ML estimates for materials that may not exist (not first-principles results):

Calculations on Sr14As3P4I7 in No. 12 with ML-r2SCAN+rVV10 yield an energy offset between the first and second valence bands of 0.002 eV.